Surrogate-model predictions for known or invented materials.

Calculations on glassy S-As (48 at.% As, balance S) with ML-r2SCAN+rVV10 (remark: a learned potential made the glass) yield a Young's modulus of 15.5 GPa.
Calculations on non-crystalline Co-B-Ge (20 at.% B and 3 at.% Ge, balance Co) with ML-DFT (r2SCAN) (remark: a learned potential made the glass; the modulus is about 15% above a fully relaxed glass's) yield a Young's modulus of 174 GPa.
With ML-r2SCAN+rVV10, we obtain for amorphous Ta oxynitride with 46% N (remark: a learned potential made the glass) a Young's modulus of 141 GPa.
With ML-DFT (r2SCAN), we obtain for non-crystalline Fe-Hf-Mo (18 at.% Hf and 13 at.% Mo, balance Fe) (remark: a learned potential made the glass; the modulus is about 15% above a fully relaxed glass's) a Young's modulus of 131 GPa.
With ML-r2SCAN+rVV10, we obtain for glassy bismuth boron zinc oxide (B/(Bi+B+Zn) = 0.32, Zn/(Bi+B+Zn) = 0.16) (remark: a learned potential made the glass) a Young's modulus of 50.6 GPa.
Calculations on glassy Ge-Te-Se (44 at.% Te and 10 at.% Se, balance Ge) with ML-r2SCAN+rVV10 (remark: a learned potential made the glass) yield a Young's modulus of 27.6 GPa.
With ML-r2SCAN+rVV10, we obtain for glassy lanthanum magnesium titanium zirconium oxide (Mg/(La+Mg+Ti+Zr) = 0.27, Ti/(La+Mg+Ti+Zr) = 0.26, Zr/(La+Mg+Ti+Zr) = 0.2) (remark: a learned potential made the glass) a Young's modulus of 108 GPa.
With ML-r2SCAN+rVV10, we obtain for glassy HfTaON (31.8 at.% Hf, 5.6 at.% Ta, 32.5 at.% O and 30 at.% N) (remark: a learned potential made the glass) a Young's modulus of 165 GPa.
Calculations on amorphous (SiO2)0.942(Ta2O5)0.026(Y2O3)0.032 with ML-r2SCAN+rVV10 (remark: a learned potential made the glass) yield a Young's modulus of 67 GPa.
Calculations on glassy Si-Se-Te (23 at.% Se and 6 at.% Te, balance Si) with ML-r2SCAN+rVV10 (remark: a learned potential made the glass) yield a Young's modulus of 58 GPa.
With ML-r2SCAN+rVV10, we obtain for glassy NaBaBON (57.5 at.% Na, 8.1 at.% Ba, 2 at.% B, 17.1 at.% O and 15.2 at.% N) (remark: a learned potential made the glass) a Young's modulus of 27.7 GPa.
Calculations on glassy hafnium yttrium titanium oxide (Y/(Hf+Y+Ti) = 0.29, Ti/(Hf+Y+Ti) = 0.24) with ML-r2SCAN+rVV10 (remark: a learned potential made the glass) yield a Young's modulus of 133 GPa.
Calculations on amorphous N32Ti55H13 at 2.984 g/cm³ with ML-r2SCAN+rVV10 (remark: a learned potential made the glass) yield a Young's modulus of 306 GPa.
With ML-r2SCAN+rVV10, we obtain for amorphous Ge7Te72Se21 (remark: a learned potential made the glass) a Young's modulus of 18.0 GPa.
Calculations on non-crystalline Sc-W (41 at.% W, balance Sc) with ML-DFT (r2SCAN) (remark: a learned potential made the glass; the modulus is about 15% above a fully relaxed glass's) yield a Young's modulus of 78 GPa.
With ML-r2SCAN+rVV10, we obtain for amorphous Ti66Si25Nb9 oxide (remark: a learned potential made the glass) a Young's modulus of 93 GPa.